PrPtFe4 [Cmcm], neutral vacancy on the Pr sublattice, Pr-rich | ML-r2SCAN | formation enthalpy: 3.22 eV
TiZn3 [P63/mmc], neutral Zn vacancy, Zn-rich | ML-r2SCAN | formation enthalpy: 1.23 eV
Cr3P4 [Immm], neutral vacancy on the P sublattice, P-rich | ML-r2SCAN | formation enthalpy: 1.88 eV
TlCu6O8I [Fm-3m], neutral vacancy on the O sublattice, O-rich | ML-r2SCAN | formation enthalpy: 1.82 eV
Au7Ni6 [R-3m], neutral vacancy on the Au sublattice, Au-rich | ML-r2SCAN | formation enthalpy: 0.83 eV
Fe2Ir2O7 [P3121], neutral vacancy on the O sublattice, O-rich | ML-r2SCAN | formation enthalpy: 3.02 eV
Sr2CoRu3Si4 [P-4m2], neutral vacancy on the Si sublattice, Si-rich | ML-r2SCAN | formation enthalpy: 3.65 eV
NaTaWN4 [P21], neutral vacancy on the W sublattice, W-rich | ML-r2SCAN | formation enthalpy: 6.93 eV
ZrGe2O6 [P-31m], neutral vacancy on the O sublattice, O-rich | ML-r2SCAN | formation enthalpy: 5.26 eV
Ti4TaB4N3 [P-3m1], neutral vacancy on the N sublattice, N-rich | ML-r2SCAN | formation enthalpy: 2.91 eV
Y4GeS4 [C2/m], neutral S vacancy, S-rich | ML-r2SCAN+rVV10 | formation enthalpy: 4.57 eV
Ba9YSc3O4 [P4/mmm], neutral vacancy on the O sublattice, O-rich | ML-r2SCAN | formation enthalpy: 6.52 eV
GaAs [F-43m], neutral As vacancy, As-rich | ML-r2SCAN+rVV10 | formation enthalpy: 3.87 eV
Heusler Ni2TaGa, neutral vacancy on the Ni sublattice, Ni-rich | ML-r2SCAN | formation enthalpy: 0.72 eV
GaSnSb [P-3m1], neutral vacancy on the Ga sublattice, Ga-rich | ML-r2SCAN+rVV10 | formation enthalpy: 1.27 eV
CaMg3Pt [P21/m], neutral vacancy on the Pt sublattice, Pt-rich | ML-r2SCAN | formation enthalpy: 2.91 eV
VErO3 [R-3c], neutral Er vacancy, Er-rich | ML-r2SCAN+U | formation enthalpy: 6.93 eV
Ca2CuTeO6 [I4/m], neutral vacancy on the Ca sublattice, Ca-rich | ML-r2SCAN | formation enthalpy: 8.82 eV
Ti4Fe3Ni [Pmmm], neutral vacancy on the Fe sublattice, Fe-rich | ML-r2SCAN | formation enthalpy: 1.47 eV
Rb2Be3S4 [Ibam], neutral Be vacancy, Be-rich | ML-r2SCAN | formation enthalpy: 4.10 eV
PbCd12Zn3S16 [I-43m], neutral vacancy on the S sublattice, S-rich | ML-r2SCAN | formation enthalpy: 2.61 eV
In2SiSe [I-42d], neutral vacancy on the Si sublattice, Si-rich | ML-r2SCAN+rVV10 | formation enthalpy: 1.88 eV
cobalt diselenide [Pa-3], neutral vacancy on the Se sublattice, Se-rich | ML-r2SCAN | formation enthalpy: 1.62 eV
InTa6C3Se6 [P-31m], neutral vacancy on the In sublattice, In-rich | ML-r2SCAN | formation enthalpy: 0.26 eV
HfPt5Cl [P4/mmm], neutral Pt vacancy, Pt-rich | ML-r2SCAN | formation enthalpy: 0.40 eV
K4Sn3Ge14Bi3 [P4mm], neutral Ge vacancy, Ge-rich | ML-r2SCAN+rVV10 | formation enthalpy: 0.73 eV
Sr3PdIn5 [P-62m], neutral Pd vacancy, Pd-rich | ML-r2SCAN | formation enthalpy: 1.71 eV
Mn2Ni5Al [P4/mmm], neutral vacancy on the Mn sublattice, Mn-rich | ML-r2SCAN | formation enthalpy: 2.28 eV
Nb3V2Cd10Cu5Se20 [P1], neutral Cu vacancy, Cu-rich | ML-r2SCAN | formation enthalpy: 0.34 eV
ZnAlSe2 [Pnma], neutral vacancy on the Zn sublattice, Zn-rich | ML-r2SCAN+rVV10 | formation enthalpy: 1.06 eV
YOs2Ge2 [I4/mmm], neutral vacancy on the Os sublattice, Os-rich | ML-r2SCAN | formation enthalpy: 0.59 eV
Ra3ZnON2 [P4/mmm], neutral vacancy on the N sublattice, N-rich | ML-r2SCAN | formation enthalpy: 0.91 eV